{"compound": "Ga5As6Ru9Rh2", "space_group": "P-3m1", "method": "ML-HSE", "estimated VBM–CBM gap [eV]": 0.0}
{"compound": "LaBi2NiO4Br2", "space_group": "C222", "system": "(011) facet", "method": "an ML model of the study of adsorption in HSE06+D4 (starting from r2SCAN's structures)", "E_ads of CO (HSE06+D4) [eV]": -0.7}
{"compound": "NaHf2S4", "space_group": "Fd-3m", "system": "(100) facet", "method": "ML-RPBE", "E_ads of OOH (RPBE) [eV]": 2.6}
{"compound": "Ca0.5Sr0.5SnO3/PbTiO3 heterojunction (substrate: AgNbO3(001))", "method": "an ML model of a dielectric-dependent hybrid + SOC", "remark": "this method failed a lab check", "valence band lineup (first layer measured from the second layer) [eV]": -1.9}
{"compound": "Tb2RhP3", "space_group": "P63/mmc", "method": "ML-r²SCAN", "bulk modulus B [GPa]": 117}
{"compound": "Ra2NbSe4I5", "space_group": "P-1", "method": "ML-HSE", "estimated VBM–CBM gap [eV]": 1.7}
{"compound": "Ca3Sc6Te4S8", "space_group": "Pnma", "method": "ML-r²SCAN", "static ε_r": 21}
{"compound": "Mn3FeGe3", "space_group": "P-6c2", "method": "ML-r²SCAN", "bulk modulus B [GPa]": 104}
{"compound": "V3Al2O9", "space_group": "P2_1", "method": "ML-r2SCAN+U", "bulk modulus B [GPa]": 231}
{"compound": "MgSe", "space_group": "P3221", "system": "(10-10) surface", "method": "ML-r²SCAN", "IP [eV]": 6.1}
{"compound": "MgB3N", "space_group": "P4/mbm", "system": "(101) surface", "method": "ML-r²SCAN", "γ_surf [J m-2]": 1.5}
{"compound": "BiAsSe3", "space_group": "P21/c", "method": "ML-r2SCAN+rVV10", "ΔH_f [eV atom⁻¹]": -0.2}
{"compound": "Sn2NiSb3", "space_group": "P6_322", "system": "(11-20) facet", "method": "an ML model of the study of adsorption in HSE06+D4 (starting from r2SCAN+rVV10's structures)", "HSE06+D4 adsorption energy of hydrogen [eV]": -0.1}
{"compound": "Al5As3Se3", "space_group": "Pmm2", "method": "ML-r²SCAN", "m_e* [m0]": 0.4}
{"compound": "Mg2VSbO6", "space_group": "R3", "method": "ML-r2SCAN+U", "remark": "without LO-TO splitting", "maximum zone-center phonon frequency (no LO-TO splitting) [cm^-1]": 705}
{"compound": "film of HfSi on AlSb (001)", "method": "ML-r²SCAN", "interface energy E_int [J m-2]": 1.3}
{"compound": "RbTbS2 (0001) grown on PtS2 (0001)", "method": "ML-r2SCAN+rVV10 with HSE06 band edges", "remark": "4f levels left out", "valence band lineup (film measured from the substrate) [eV]": 0.6}
{"compound": "Mo (110) on top of MgO (001) (rock salt structure)", "method": "ML-r2SCAN+rVV10 with HSE06 band edges", "Schottky barrier height for electrons [eV]": 3.1}
{"compound": "Hf9Al10Mo2Pt", "space_group": "Fmmm", "method": "ML-r²SCAN", "ΔH_f [eV atom⁻¹]": -0.5}
{"compound": "crystalline W3Lu/HfO2 interface, with 4.5 interfacial O atoms per nm²", "method": "ML-r²SCAN", "remark": "a learned potential made the glass; this method failed a lab check", "gate electrode EWF [eV]": 3.8}
{"compound": "Ga2BiP2O7", "space_group": "P-1", "method": "ML-HSE", "estimated VBM–CBM gap [eV]": 2.7}
{"compound": "La2Sc2TaNbGe4", "space_group": "P3m1", "method": "ML-HSE", "estimated VBM–CBM gap [eV]": 0.0}
{"compound": "Ga0.875Al0.125Sb/In0.4375Ga0.5625As0.875P0.125 heterojunction (substrate: GaP0.875Sb0.125(001))", "method": "ML-HSE06 + SOC", "remark": "this method failed a lab check", "conduction band lineup (second layer measured from the first layer) [eV]": -0.1}
{"compound": "bilayer ZrTeS", "method": "ML-r2SCAN+rVV10", "remark": "this method failed a lab check", "work of separation [J m-2]": 0.28}